Machine-learning estimates, not calculations

Q: What does estimated r²SCAN+rVV10 give for Pm-3m TbHg(111) on Fm-3m Cu(110)?
A: The work of separation is 2.68 J/m².

Q: What does estimated r²SCAN+rVV10 give for tetragonal Zr$_{3}$GeO$_{8}$ (001) on orthorhombic CdP$_{2}$ (010)?
A: The work of separation is 0.65 J/m².

Task: estimate the estimated r²SCAN+rVV10 result for cubic LaSe (100) on tetragonal CoPt (100).
Answer: work of separation 2.68 J/m²

Q: What does estimated r²SCAN+rVV10 give for trigonal NiTe$_{2}$ (0001) on α-Al (110)?
A: The work of separation is 0.99 J/m².

Task: estimate the estimated r²SCAN+rVV10 result for body-centered cubic V (110) on rhombohedral MoB$_{2}$ (10$\bar{1}$4).
Answer: work of separation 5.17 J/m²

Task: estimate the estimated r²SCAN+rVV10 result for hexagonal PdTe (0001) on hexagonal Nd (0001).
Answer: work of separation 2.89 J/m²

Task: estimate the estimated r²SCAN+rVV10 result for cubic MgAg (111) on orthorhombic InI (111) (remark: this method failed a lab check: work of separation).
Answer: work of separation 0.84 J/m²

Q: What does estimated r²SCAN+rVV10 give for tetragonal ZrAl$_{3}$ (001) on trigonal La$_{2}$O$_{2}$S (01$\bar{1}$1) (remark: this method failed a lab check: work of separation)?
A: The work of separation is 1.23 J/m².

Task: estimate the estimated r²SCAN+rVV10 result for bcc Cs (100) on orthorhombic FeAl$_{3}$Si$_{2}$ (100).
Answer: work of separation 0.95 J/m²

Q: What does estimated r²SCAN+rVV10 give for La(001) on B-ended Ta2B(001) (CuAl2 structure) (remark: this method has passed no lab check, and failed one on pairs that react)?
A: The work of separation is 2.79 J/m².

Q: What does estimated r²SCAN+rVV10 give for the Ta-terminated Ta$_{2}$AlC (0001) (211 MAX structure)–Ce (111) interface (remark: this method has passed no lab check, and failed one on pairs that react)?
A: The work of separation is 3.59 J/m².

Q: What does estimated r²SCAN+rVV10 give for tetragonal RbN$_{3}$ (112) on monoclinic Al$_{2}$O$_{3}$ (100)?
A: The work of separation is 0.65 J/m².

Q: What does estimated r²SCAN+rVV10 give for body-centered cubic Na (110) on orthorhombic V$_{3}$B$_{4}$ (110)?
A: The work of separation is 1.48 J/m².

Task: estimate the estimated r²SCAN+rVV10 result for bct In (001) on D03-ordered Fe$_{3}$Al (100).
Answer: work of separation 2.34 J/m²

Q: What does estimated r²SCAN+rVV10 give for rhombohedral MgAl$_{2}$Se$_{4}$ (0001) on tetragonal Ga$_{2}$Te$_{5}$ (100)?
A: The work of separation is 0.18 J/m².

Q: What does estimated r²SCAN+rVV10 give for FeB-type TiB (101) on cubic NbC (100)?
A: The work of separation is 3.51 J/m².

Task: estimate the estimated r²SCAN+rVV10 result for the TiC (001) (rock salt structure)–Sn (100) interface (remark: this method has passed no lab check, and failed one on pairs that react).
Answer: work of separation 1.23 J/m²

Task: estimate the estimated r²SCAN+rVV10 result for hexagonal MoC (10$\bar{1}$0) on cubic NiAl (110).
Answer: work of separation 4.01 J/m²

Q: What does estimated r²SCAN+rVV10 give for cubic Laves phase YNi$_{2}$ (110) on tetragonal Cu$_{2}$ZnSiTe$_{4}$ (110) (remark: this method failed a lab check: work of separation)?
A: The work of separation is 2.29 J/m².

Task: estimate the estimated r²SCAN+rVV10 result for tetragonal PdHg (110) on C11b TaNi$_{2}$ (001).
Answer: work of separation 3.01 J/m²

Q: What does estimated r²SCAN+rVV10 give for Pnma Ni2Ge(100) on I4/mmm In(110)?
A: The work of separation is 2.03 J/m².

Task: estimate the estimated r²SCAN+rVV10 result for trirutile MgSb$_{2}$O$_{6}$ (100) on tetragonal SrHBr (001).
Answer: work of separation 0.34 J/m²

Task: estimate the estimated r²SCAN+rVV10 result for hexagonal YB$_{2}$ (11$\bar{2}$0) on tetragonal AgGaS$_{2}$ (103) (remark: this method failed a lab check: work of separation).
Answer: work of separation 2.45 J/m²

Q: What does estimated r²SCAN+rVV10 give for L12 Ni$_{3}$Si (110) on antifluorite K$_{2}$Te (110) (remark: this method failed a lab check: work of separation)?
A: The work of separation is 1.17 J/m².

Task: estimate the estimated r²SCAN+rVV10 result for Cu3Au(111) on Si2N2O(010) (sinoite structure) (remark: this method failed its lab check).
Answer: work of separation 1.59 J/m²

Q: What does estimated r²SCAN+rVV10 give for the TiAl-terminated Ti$_{3}$AlN (111) (antiperovskite structure)–Os (0001) interface (remark: this method has passed no lab check, and failed one on pairs that react)?
A: The work of separation is 5.76 J/m².

Q: What does estimated r²SCAN+rVV10 give for Pnma Ca2GeO4(100) on P21 Te2O5(001)?
A: The work of separation is 1.22 J/m².

Q: What does estimated r²SCAN+rVV10 give for cubic LaPt$_{2}$ (110) on cubic LaZn (100)?
A: The work of separation is 2.89 J/m².

Q: What does estimated r²SCAN+rVV10 give for Fm-3m NaCl(110) on Cmc21 HfGeTe4(010)?
A: The work of separation is 0.23 J/m².

Task: estimate the estimated r²SCAN+rVV10 result for body-centered cubic Ag$_{3}$PO$_{4}$ (100) on cubic NaCl (100).
Answer: work of separation 0.59 J/m²

Task: estimate the estimated r²SCAN+rVV10 result for cubic Ir (110) on cubic TaN (100).
Answer: work of separation 4.28 J/m²

Q: What does estimated r²SCAN+rVV10 give for tetragonal ZrSiSe (001) on tetragonal Ti$_{4}$O$_{5}$ (101)?
A: The work of separation is 1.7 J/m².